Surrogate-model predictions

Formula	Method	Remark	Work of separation [J/m²]
trigonal AgScSe2(0001) with a cubic AlAs(111)A overlayer	surrogate r2SCAN+rVV10	-	1.32
R-3 Mo3Te4(10-11) on P21/m TaSe3(001)	surrogate r2SCAN+rVV10	-	0.36
cubic PdCu3(111) with an orthorhombic TiGe2(010) overlayer	surrogate r2SCAN+rVV10	-	2.81
Fddd TiGe2(010) on Pnma GdAlO3(110)	surrogate r2SCAN+rVV10	this method failed a lab check: work of separation	1.39
Al3Sc(111) bonded to Ca-terminated CaTiO3(010)	surrogate r2SCAN+rVV10	this method failed a lab check: a work of adhesion's change between two substrates	1.12
hexagonal YSi2(11-20) with a rhombohedral Pt2Te3(0001) overlayer	surrogate r2SCAN+rVV10	-	0.74
tetragonal Ba2HfS4(001) with a monoclinic HfS3(001) overlayer	surrogate r2SCAN+rVV10	-	0.34
tetragonal PbTiO3(100) with a cubic Co3O4(100) overlayer	surrogate r2SCAN+rVV10	-	2.38
CuZn(110) bonded to VC(001)	surrogate r2SCAN+rVV10	this method has passed no lab check, and failed one on pairs that react	2.13
hexagonal Cd(0001) with a cubic ScPd3(111) overlayer	surrogate r2SCAN+rVV10	-	2.33
orthorhombic CsPbBr3(010) with a cubic NiO(100) overlayer	surrogate r2SCAN+rVV10	-	0.56
orthorhombic BaAg2(011) with an orthorhombic RuB2(001) overlayer	surrogate r2SCAN+rVV10	-	2.16
orthorhombic CaH2(011) with a cubic AlAs(110) overlayer	surrogate r2SCAN+rVV10	-	1.27
orthorhombic CsCuO(100) with a cubic CoAl(110) overlayer	surrogate r2SCAN+rVV10	this method failed a lab check: work of separation	0.91
P42/mnm V8N(100) on P42/mnm TiO2(100)	surrogate r2SCAN+rVV10	this method failed a lab check: work of separation	2.77
cubic CsCl(110) with a hexagonal InGaO3(11-20) overlayer	surrogate r2SCAN+rVV10	-	0.65
K(110) on BaO(110) (rock salt structure)	surrogate r2SCAN+rVV10	this method failed a lab check: a work of adhesion's change between two substrates	0.58
orthorhombic SrH2(100) with a cubic HoRh(110) overlayer	surrogate r2SCAN+rVV10	this method failed a lab check: work of separation	1.49
cubic GaAs(110) with a cubic BaNbO3(100) overlayer	surrogate r2SCAN+rVV10	this method failed a lab check: work of separation	0.88
Fm-3m Au(110) on P63/mmc Zr(10-11)	surrogate r2SCAN+rVV10	-	4.08
hexagonal HfB2(10-11) with a tetragonal CoGa3(111) overlayer	surrogate r2SCAN+rVV10	-	2.75
R32 Ni3S2(01-12) on I41/amd WB(001)	surrogate r2SCAN+rVV10	-	3.58
cubic YbHg(111) with a cubic YbIn(111) overlayer	surrogate r2SCAN+rVV10	-	2.27
hexagonal Ti3SiC2(0001) with an orthorhombic W2C(010) overlayer	surrogate r2SCAN+rVV10	-	5.09